Estimated by a model fitted to DFT

Co2Si(001)/InSbS3(001) stack by ML-r2SCAN+rVV10 (remark: this method failed a lab check: work of separation) → ideal work of separation (W_sep) 1.6 J/m2
interface between La(001) and LaAlO3(11−20) (rhombohedral perovskite structure) by ML-r2SCAN+rVV10 (remark: this method failed a lab check: a work of adhesion's change between two substrates) → separation work 1.43 J/m2
CoAl(110)/PtSn(10-11) stack by ML-r2SCAN+rVV10 → ideal work of separation (W_sep) 2.84 J/m2
Ru(10-10)/TaN(11-20) (P-6m2) stack by ML-r2SCAN+rVV10 → ideal work of separation (W_sep) 4.38 J/m2
Ca(111)/TiSi2(021) (Cmcm) stack by ML-r2SCAN+rVV10 → ideal work of separation (W_sep) 2.28 J/m2
Fm-3m NaI(100) on Pmc21 AlGaN2(010) [wurtzite (10-10)] by ML-r2SCAN+rVV10 → ideal work of separation (W_sep) 0.43 J/m2
AlGaN2(100) [wurtzite (11-20)]/Ba4Sb2O(001) stack by ML-r2SCAN+rVV10 → ideal work of separation (W_sep) 1.03 J/m2
YPO4(100)/Al5C3N(0001) stack by ML-r2SCAN+rVV10 → ideal work of separation (W_sep) 0.98 J/m2
Pm-3m NbRh3(100) on Fm-3m NiSi2(111) by ML-r2SCAN+rVV10 → ideal work of separation (W_sep) 4.31 J/m2
Cu(111)/Nb3Si2(110) stack by ML-r2SCAN+rVV10 → ideal work of separation (W_sep) 3.62 J/m2
Ag(100)/NbAs(001) stack by ML-r2SCAN+rVV10 → ideal work of separation (W_sep) 2.74 J/m2
Hf(10-10)/Ca4As2O(101) stack by ML-r2SCAN+rVV10 (remark: this method failed a lab check: work of separation) → ideal work of separation (W_sep) 1.66 J/m2